Estimated by a model fitted to DFT

## CuZn (110)/MoSi-ended A15-structured Mo3Si (001)
ML-r²SCAN+rVV10 results
remark: this method has passed no lab check, and failed one on pairs that react
work of separation W_sep: 3.2 J m-2

## orthorhombic RuB2 (001)/hexagonal Dy (0001)
ML-r²SCAN+rVV10 results
work of separation W_sep: 4 J m-2

## Pm-3m Fe4N(111) on Im-3m W(110)
ML-r²SCAN+rVV10 results
work of separation W_sep: 5.4 J m-2

## W (110)/molybdenum disilicide-structured MoSi2 (110)
ML-r²SCAN+rVV10 results
remark: this method has passed no lab check, and failed one on pairs that react
work of separation W_sep: 5 J m-2

## monoclinic Ni5Ge3 (100)/tetragonal MnF2 (110)
ML-r²SCAN+rVV10 results
remark: this method failed a lab check: work of separation
work of separation W_sep: 0.9 J m-2

## cubic ZrRh3 (100)/fcc Au (110)
ML-r²SCAN+rVV10 results
work of separation W_sep: 3.8 J m-2

## bcc Li (111)/tetragonal TiAl (110)
ML-r²SCAN+rVV10 results
work of separation W_sep: 1.8 J m-2

## α-Ga (001)/cubic YSb (100)
ML-r²SCAN+rVV10 results
work of separation W_sep: 1 J m-2

## P63/mmc Zn(0001) on P4/mmm PdHg(101)
ML-r²SCAN+rVV10 results
work of separation W_sep: 1.7 J m-2

## fcc Au (111)/cubic La (100)
ML-r²SCAN+rVV10 results
work of separation W_sep: 3.1 J m-2

## CsCl-type NdZn (100)/bcc V (100)
ML-r²SCAN+rVV10 results
work of separation W_sep: 3.2 J m-2

## cubic CoSi2 (110)/monoclinic ScTaO4 (110)
ML-r²SCAN+rVV10 results
remark: this method failed a lab check: work of separation
work of separation W_sep: 1.1 J m-2

## tetragonal SrGa4 (101)/rhombohedral KBrO3 (11-20)
ML-r²SCAN+rVV10 results
remark: this method failed a lab check: work of separation
work of separation W_sep: 0.9 J m-2

## P-6m2 NbN(10-12) on P4/mmm MnPt(101)
ML-r²SCAN+rVV10 results
work of separation W_sep: 3.4 J m-2

## cubic LiZn (111)/antifluorite Na2O (111)
ML-r²SCAN+rVV10 results
remark: this method failed a lab check: work of separation
work of separation W_sep: 0.9 J m-2

## anti-ThCr2Si2-type Gd2BiO2 (001)/tetragonal Cu2ZnSiTe4 (001)
ML-r²SCAN+rVV10 results
remark: this method failed a lab check: work of separation
work of separation W_sep: 2.1 J m-2

## β-Mn-type Mo3Al2C (100)/cubic Ir (110)
ML-r²SCAN+rVV10 results
work of separation W_sep: 5.5 J m-2

## hexagonal Ta4AlC3 (0001)/hexagonal BN (0001)
ML-r²SCAN+rVV10 results
remark: this method failed a lab check: work of separation
work of separation W_sep: 0.5 J m-2

## cubic TaN (100)/trigonal Ta2C (10-10)
ML-r²SCAN+rVV10 results
work of separation W_sep: 4.8 J m-2

## tetragonal Bi2O2Se (101)/trigonal MgBr2 (0001)
ML-r²SCAN+rVV10 results
work of separation W_sep: 0.2 J m-2

## Au (001)/FeB-structured TiSi (210)
ML-r²SCAN+rVV10 results
remark: this method has passed no lab check, and failed one on pairs that react
work of separation W_sep: 2.5 J m-2

## cubic BAs (110)/PbFCl-type BaHCl (001)
ML-r²SCAN+rVV10 results
work of separation W_sep: 0.3 J m-2

## CsCl-type TbZn (100)/rhombohedral KPrO2 (10-14)
ML-r²SCAN+rVV10 results
remark: this method failed a lab check: work of separation
work of separation W_sep: 1.1 J m-2

## L12 ThRh3 (111)/hexagonal ZrNi3 (10-10)
ML-r²SCAN+rVV10 results
work of separation W_sep: 4.1 J m-2

## hexagonal Tm (10-11)/trigonal Er2O2Se (0001)
ML-r²SCAN+rVV10 results
remark: this method failed a lab check: work of separation
work of separation W_sep: 2.5 J m-2

## Cmcm InI(111) on I-42d CdSiAs2(110)
ML-r²SCAN+rVV10 results
work of separation W_sep: 0.5 J m-2

## Fm-3m Ag(111) on Pnna BiNbO4(100)
ML-r²SCAN+rVV10 results
remark: this method failed a lab check: work of separation
work of separation W_sep: 0.8 J m-2

## α-Ga (100)/hexagonal Hf5Ge3 (10-11)
ML-r²SCAN+rVV10 results
work of separation W_sep: 2.6 J m-2

## pyrite-type PdSb2 (100)/hexagonal Be (10-11)
ML-r²SCAN+rVV10 results
work of separation W_sep: 1.6 J m-2

## Fm-3m ZrN(100) on R-3m BaTiF6(10-10)
ML-r²SCAN+rVV10 results
remark: this method failed a lab check: work of separation
work of separation W_sep: 1.2 J m-2

## P-3m1 PtS2(0001) on R-3m NaRhO2(10-14)
ML-r²SCAN+rVV10 results
work of separation W_sep: 0.9 J m-2

## cubic PdCu3 (111)/L12 VRh3 (100)
ML-r²SCAN+rVV10 results
work of separation W_sep: 4.2 J m-2